These calculated values have been blurred a little, so none is exact

approximate hybrid DFT (HSE06) run on monoclinic InGaZnO4 (P2/m), In vacancy defect next to antisite Zn on the Ga sublattice, chemically ordered alloy (remark: Zn_Ga–v_In(0) can rearrange into a lower defect; the host may rearrange around Zn_Ga–v_In(0); the host may rearrange around Zn_Ga–v_In(-1); Zn_Ga–v_In can rearrange into a lower defect) finished: ε(0/-1) − E_v = 0.61 eV